Surrogate-model predictions

Task: estimate the ML-estimated HSE06 result for Ru migration by the interstitial mechanism in HfO2 (P21/c) (monoclinic, charge +1).
Answer: rate-limiting migration barrier 3.16 eV

Q: What does ML-r2SCAN give for Te hopping via vacancies in SiO2 (P3221) (α-quartz, on O's site, paired with a vacancy of O, charge +2)?
A: The kinetic barrier to long-range diffusion is 4.12 eV.

Task: estimate the estimated HSE06 result for Be on Si's site next to Ga on C's site in 3C-SiC.
Answer: binding energy for Be_Si(-1) + Ga_C(0) → Be_Si–Ga_C(-1) 2.12 eV

Q: What does estimated HSE06 give for P replacing a Ga atom next to a Se_O substitution in β-Ga2O3?
A: The fixed-charge binding energy for P_Ga(+2) + Se_O(+4) → P_Ga–Se_O(+6) is -1.83 eV.

Task: estimate the surrogate HSE06 result for the V_S-Be_i pair in zinc-blende ZnS.
Answer: binding energy (attraction positive) for v_S(0) + Be_i(+2) → v_S–Be_i(+2) 1.1 eV

Q: What does surrogate HSE06 give for a complex of gallium replacing an aluminum atom and sodium in place of one aluminum atom in alpha-Al2O3 (R-3c)?
A: The energy lowering upon pairing, Ga_Al(0) + Na_Al(-1) → Ga_Al–Na_Al(-1) is 0.13 eV.

Q: What does surrogate HSE06 give for a nearest-neighbor pair of interstitial In and a Mn_In substitution in bixbyite In2O3?
A: The pair binding energy at total charge +1 is 1.05 eV.

Task: estimate the ML-estimated HSE06 result for a complex of a Ga atom occupying an O site and a Ta_Hf substitution in hafnon, HfSiO4.
Answer: binding energy for Ga_O(+3) + Ta_Hf(+1) → Ga_O–Ta_Hf(+4) -0.53 eV